# Properties predicted by machine learning for possibly hypothetical materials (not calculations)

## 1L MoTe2/Ga (010)
ML-r²SCAN+rVV10 results
ideal work of separation (unrelaxed): 0.6 J/m^2

## amorphous Si54Ta23Mg20Ti3 oxide
an ML model of a learned potential results
mass density: 3.7 g cm⁻³

## Ca4P2O (001) covered by Au (110), coincidence cell 2
ML-r²SCAN+rVV10 results
remark: this method failed a lab check
work of separation: 1.7 J/m^2

## Zn2AsVO7 in Cm, (010) face, from the bulk band edges
ML-DFT (r2SCAN) results
valence band maximum below the vacuum level: 7.4 eV

## Zn2SnTe4 in Pmn2_1, Te vacancy, in the growth that favours it most
ML-r²SCAN+rVV10 with HSE06 band edges results
remark: further charges may be stable
formation energy with the Fermi level at midgap: 1.4 eV

## Ti4PtSi2 in R-3m
ML-hybrid DFT (HSE06) results
estimated electronic band gap: 0.0 eV

## Ag2MnTeO6 in Imma, at 300 K
ML-r²SCAN+U results
lattice thermal conductivity κ_pure of isotopically pure material: 2.1 W/mK

## interface of β-Al0.25In0.25Ga1.5O3 with β-AlGa0.75In0.25O3, coherently strained to (−201)-oriented β-Ga2O3
an ML model of a dielectric-dependent hybrid with spin–orbit coupling results
remark: this method failed a lab check
conduction band offset of β-AlIn0.25Ga0.75O3 with respect to β-Al0.25In0.25Ga1.5O3: 0.5 eV